GaAg2Te3AsS (space group P2); ML-HSE06; estimated band gap: 0.92 eV
Pb2VTe4 (space group C2/m); ML-r2SCAN; formation energy from the elements: -0.36 eV per atom
ZnRu$_2$C$_6$O$_6$F$_6$ (space group Cmce); ML-r2SCAN; electronic contribution to the dielectric constant: 2.51
Ca$_2$Ga$_2$Te$_2$S$_3$ (space group P$\bar{3}$m1); ML-r2SCAN+rVV10; bulk elastic modulus: 33.4 GPa
CeMnSe3 (space group Pnma); ML-r2SCAN (remark: without LO-TO splitting); highest phonon wavenumber at q = 0 (without LO–TO splitting): 231 cm-1
I-42m Cu2HgGeS4(110) on R-3m CuAlO2(01-12); ML-r2SCAN+rVV10 with HSE06 band edges; valence band offset of the film with respect to the substrate: 0.46 eV
SrCu(CO$_3$)F$_2$ (space group P6$_3$/m), (10$\bar{1}$0) face, from the bulk band edges; ML-HSE06; ionization potential (IP): 7.46 eV
tetragonal BaMoO$_4$(112) deposited on eulytine-type Bi$_4$Ge$_3$O$_{12}$(100); ML-r2SCAN+rVV10 (remark: this method failed a lab check); work of interfacial separation: 0.89 J/m²
ZnVOF$_5$ (space group C2/m); ML-HSE06; estimated band gap: 4.66 eV
Sr$_2$RhRuO$_8$ (space group P1), rhodium-on-ruthenium antisite defect, in the growth limit that most favours this defect; ML-r2SCAN with HSE06 band edges (remark: further charges may be stable); formation energy ΔE$_f$ with the Fermi level at the center of the bandgap: 0.54 eV
SnIr$_2$S$_5$ (space group P2/m), sulfur-on-tin antisite defect, in the growth limit that most favours this defect; ML-r2SCAN+rVV10 with HSE06 band edges (remark: further charges may be stable); formation energy ΔE$_f$ with the Fermi level at the center of the bandgap: 2.03 eV
PbCu$_2$O$_4$ (space group Pmna), (210) face, from the bulk band edges; ML-HSE06; ionization potential (IP): 6.69 eV
Rb$_2$PmNdSe$_4$ (space group I$\bar{4}$); ML-r2SCAN and r2SCAN+rVV10; ε$_s$: 12.6
LaTbScP3 (space group P-3m1); ML-r2SCAN; plasma frequency: 1.54 eV
ScZr$_5$N$_8$ (space group P6/mmm), (20$\bar{2}$1) face; ML-PBEsol; surface energy σ: 1.40 J/m²
cubic SrO(100) contacted by hexagonal Ti(10$\bar{1}$1); ML-r2SCAN+rVV10 with HSE06 band edges (remark: this method failed a lab check); n-type Schottky barrier height: 0.31 eV
monoclinic Na2CeAg2S4 (space group C2/m); ML-r2SCAN+rVV10; formation energy from the elements: -1.22 eV per atom
HoZn$_5$ (space group P6$_3$/mmc), (10$\bar{1}$3) face; ML-r2SCAN; E$_{vac}$ − E$_F$: 4.06 eV
VS$_2$Se (2L); ML-r2SCAN+rVV10 (remark: this method failed a lab check); interlayer separation energy: 0.336 J/m²
junction between MgSe and Mg$_{0.1875}$Cd$_{0.8125}$S, strained to InP (001); ML-HSE06 + SOC (remark: this method failed a lab check); conduction band offset of the second layer with respect to the first layer: -1.02 eV
Ta$_{0.56}$Hf$_{0.32}$La$_{0.12}$O$_x$ glass; ML-r2SCAN+rVV10 (remark: a learned potential made the glass); formation energy: -3.34 eV per atom
ScZr$_2$Ni$_2$ (space group C2/m); ML-r2SCAN; modulus of rigidity (G): 34.0 GPa
ordered Sr$_{0.25}$Ca$_{0.75}$Sb (space group P$\bar{6}$2m); ML-PBEsol; estimated band gap: 0.00 eV
La$_2$Ir$_3$PSi$_4$ (space group P$\bar{4}$m2); ML-r2SCAN; bulk elastic modulus: 159 GPa